Estimated by a model fitted to DFT

Calculations on migration of the vanadium interstitial in monoclinic HfO2 in P21/c (q = +2) with ML-HSE06 yield a migration barrier of 2.93 eV.
With ML-predicted HSE06, we obtain for vacancy-mediated lanthanum diffusion on the silicon sublattice in 4H-SiC in P63mc (q = +3) a migration barrier of 5.43 eV.
With estimated r2SCAN, we obtain for Br migration by the interstitial mechanism in AlAs in F-43m (zinc-blende, charge -1) a migration barrier of 1.04 eV.
With ML-HSE06, we obtain for F on As's site next to interstitial Fe in zinc-blende GaAs in F-43m (remark: shallow levels aren't counted) a trap depth Ec − Et (2-/-) of 0.09 eV.
With ML-HSE06, we obtain for the Be_{Ga}-Cu_{Ga} complex in beta-Ga2O3 in C2/m a complex binding energy (energy cost of separating the pair) for EF at midgap of -0.08 eV.
Calculations on the As_{Ge}-C_{i} complex in diamond-cubic Ge in Fd-3m with surrogate HSE06 yield a complex binding energy (energy cost of separating the pair) for (As_{Ge}–C_{i}) (q = -1) from As_{Ge} (q = +1) + C_{i} (q = -1) + e⁻ of 0.76 eV.
With ML-estimated HSE06, we obtain for the C_{i}-Li_{i} complex in sinoite (Si2N2O) a complex binding energy (energy cost of separating the pair) for (C_{i}–Li_{i}) (q = +2) from C_{i} (q = +1) + Li_{i} (q = +1) of -0.53 eV.
Calculations on Be on Ge's site next to interstitial Li in rutile GeO2 in P42/mnm with surrogate HSE06 (remark: shallow levels aren't counted) yield a trap level Et − Ev (-/0) of 0.82 eV.